Q: What does ML-r²SCAN give for orthorhombic MgAgPS$_{4}$(320) surface (space group No. 33)?
A: The E$_{vac}$ − E$_{VBM}$ is 6.0 eV.

Task: estimate the ML-r²SCAN result for triclinic Sn$_{2}$TiZrSr$_{2}$O$_{10}$(110) surface (space group No. 2).
Answer: E$_{vac}$ − E$_{VBM}$ 6.2 eV

Task: estimate the ML-r2SCAN+U result for monoclinic UCuSr$_{2}$O$_{6}$(010) surface (space group No. 14).
Answer: E$_{vac}$ − E$_{VBM}$ 5.8 eV

Task: estimate the ML-r²SCAN result for monoclinic Al$_{2}$Lu$_{2}$CoO$_{7}$(001) surface (space group No. 14).
Answer: E$_{vac}$ − E$_{VBM}$ 4.7 eV

Task: estimate the ML-r²SCAN result for orthorhombic SnLi$_{2}$Te$_{2}$S(100) surface (space group No. 36).
Answer: E$_{vac}$ − E$_{VBM}$ 5.6 eV

Q: What does ML-r²SCAN give for monoclinic potassium hexabromostannate(100) surface?
A: The E$_{vac}$ − E$_{VBM}$ is 6.9 eV.

Q: What does ML-r²SCAN give for orthorhombic Rh$_{4}$C$_{9}$N$_{3}$(010) surface (space group No. 65)?
A: The E$_{vac}$ − E$_{VBM}$ is 5.1 eV.

Task: estimate the ML-r²SCAN result for the (131) surface of Zn2SbN3 (space group C2/m).
Answer: E$_{vac}$ − E$_{VBM}$ 5.0 eV

Q: What does ML-r2SCAN+rVV10 give for tetragonal ZrGe$_{2}$O$_{6}$(110) surface (space group No. 136)?
A: The E$_{vac}$ − E$_{VBM}$ is 7.9 eV.

Task: estimate the ML-r2SCAN+rVV10 result for tetragonal HfBa$_{2}$Te$_{2}$S$_{2}$(101) surface (space group No. 139).
Answer: E$_{vac}$ − E$_{VBM}$ 4.8 eV

Task: estimate the ML-r2SCAN+rVV10 result for monoclinic Cd$_{4}$Ca$_{2}$Te$_{3}$S$_{3}$(010) surface (space group No. 9).
Answer: E$_{vac}$ − E$_{VBM}$ 5.7 eV

Q: What does ML-r2SCAN+rVV10 give for the (42-3) surface of MgAl2Te2Se2 (space group C2)?
A: The E$_{vac}$ − E$_{VBM}$ is 5.8 eV.

Q: What does ML-r²SCAN give for rhombohedral ScSiTe$_{3}$(0001) surface (space group No. 148)?
A: The E$_{vac}$ − E$_{VBM}$ is 5.8 eV.

Task: estimate the ML-r2SCAN+rVV10 result for monoclinic SnI$_{2}$Br(001) surface (space group No. 12).
Answer: E$_{vac}$ − E$_{VBM}$ 6.5 eV

Q: What does ML-r²SCAN give for orthorhombic AuYSe$_{2}$(110) surface (space group No. 46)?
A: The E$_{vac}$ − E$_{VBM}$ is 5.6 eV.

Q: What does ML-r²SCAN give for the (10-1) surface of Ca2NbN3 (space group C2/m)?
A: The E$_{vac}$ − E$_{VBM}$ is 3.4 eV.

Task: estimate the ML-r²SCAN result for tetragonal CdMg$_{2}$O$_{3}$(105) surface (space group No. 139).
Answer: E$_{vac}$ − E$_{VBM}$ 4.8 eV

Q: What does ML-r2SCAN+rVV10 give for the (100) surface of Sr3Pb2O7 (space group I4/mmm)?
A: The E$_{vac}$ − E$_{VBM}$ is 4.8 eV.

Q: What does ML-r²SCAN give for tetragonal Ce$_{2}$NaKO$_{5}$(102) surface (space group No. 140)?
A: The E$_{vac}$ − E$_{VBM}$ is 4.5 eV.

Q: What does ML-r2SCAN+rVV10 give for rhombohedral CrSiSe$_{3}$(0001) surface (space group No. 148)?
A: The E$_{vac}$ − E$_{VBM}$ is 5.9 eV.

Task: estimate the ML-r2SCAN+rVV10 result for the (10-11) surface of Li3OBr (space group P63/mmc).
Answer: E$_{vac}$ − E$_{VBM}$ 4.9 eV

Task: estimate the ML-r²SCAN result for hexagonal Ir$_{2}$SnPbSe$_{6}$(0001) surface (space group No. 176).
Answer: E$_{vac}$ − E$_{VBM}$ 4.1 eV

Q: What does ML-r2SCAN+D4 give for monoclinic ZrInCuS$_{3}$(001) surface (space group No. 11)?
A: The E$_{vac}$ − E$_{VBM}$ is 5.0 eV.

Q: What does ML-r2SCAN+rVV10 give for orthorhombic NiNa$_{2}$Se$_{2}$(110) surface (space group No. 71)?
A: The E$_{vac}$ − E$_{VBM}$ is 4.2 eV.